Formula	Symmetry	Functional	Result
Zr2Zn2PtSeO9	P-1	ML-r²SCAN	average linear thermal expansion coefficient at room temperature 5.5 ppm/K
Cu2Ag6Zn3Te2 (copper silver zinc telluride)	P-43m	ML-r²SCAN, quasi-harmonic to first order	average linear CTE at room temperature (r2SCAN) 23.7 ppm/K
HfNi2B4 (hafnium nickel boride)	Immm	ML-r²SCAN, quasi-harmonic to first order	average linear CTE at room temperature (r2SCAN) 7.4 ppm/K
Y5Pd2Sb (yttrium palladium antimonide)	Amm2	ML-r²SCAN, quasi-harmonic to first order	average linear CTE at room temperature (r2SCAN) 12.5 ppm/K
beryllium sulphate	I-4	ML-r²SCAN+rVV10, quasi-harmonic to first order	average linear CTE at room temperature (r2SCAN) 12.3 ppm/K
Y-Au-Al compound Y2AuAl	Fm-3m	ML-r²SCAN	average linear thermal expansion coefficient at room temperature 13.7 ppm/K
Sr2TaN3 (strontium tantalum nitride)	C2/c	ML-r²SCAN	average linear thermal expansion coefficient at room temperature 9.9 ppm/K
C12A7 electride	I-43d	ML-r²SCAN	average linear thermal expansion coefficient at room temperature 6.1 ppm/K
Li2Nb3Ag4O9 (lithium niobium silver oxide)	P-3	ML-r²SCAN, quasi-harmonic to first order	average linear CTE at room temperature (r2SCAN) 12.8 ppm/K
Ba-Ir-Al compound BaIrAl2	R-3m	ML-r²SCAN	average linear thermal expansion coefficient at room temperature 9.6 ppm/K
La2Pr5Bi2Ir2O18	P2221	ML-r²SCAN	average linear thermal expansion coefficient at room temperature 8.1 ppm/K
Ca-Y-Ga compound CaYGa2	Amm2	ML-r²SCAN	average linear thermal expansion coefficient at room temperature 13.8 ppm/K
Nb5Si3	P63/mcm	ML-r²SCAN	average linear thermal expansion coefficient at room temperature 6.5 ppm/K
BiSc3Se2 (bismuth scandium selenide)	Immm	ML-r²SCAN+rVV10, quasi-harmonic to first order	average linear CTE at room temperature (r2SCAN) 13.9 ppm/K
HfWC2	R-3m	ML-r²SCAN, quasi-harmonic to first order	average linear CTE at room temperature (r2SCAN) 6.1 ppm/K
Nd3Tm4As7S3	R-3m	ML-r²SCAN, quasi-harmonic to first order	average linear CTE at room temperature (r2SCAN) 11.2 ppm/K
Ta2S (tantalum sulfide)	P2/c	ML-r²SCAN, quasi-harmonic to first order	average linear CTE at room temperature (r2SCAN) 7.5 ppm/K
Dy-Hf-Zn compound DyHf3Zn2	I4/mcm	ML-r²SCAN, quasi-harmonic to first order	average linear CTE at room temperature (r2SCAN) 9.3 ppm/K
ZrFe4Si2 (zirconium iron silicide)	Cmmm	ML-r²SCAN	average linear thermal expansion coefficient at room temperature 9.2 ppm/K
NdCu2Si2	I4/mmm	ML-r²SCAN, quasi-harmonic to first order	average linear CTE at room temperature (r2SCAN) 11.6 ppm/K
Al8B5Mo2Rh4	P21/m	ML-r²SCAN	average linear thermal expansion coefficient at room temperature 7.6 ppm/K
ordered Ga0.5Al0.5PS4	P222	ML-r²SCAN	average linear thermal expansion coefficient at room temperature 17.4 ppm/K
Zr2ScAl2CdAu3	Imm2	ML-r²SCAN, quasi-harmonic to first order	average linear CTE at room temperature (r2SCAN) 9.7 ppm/K
InC2	P-3m1	ML-r²SCAN+rVV10, quasi-harmonic to first order	average linear CTE at room temperature (r2SCAN) 12.0 ppm/K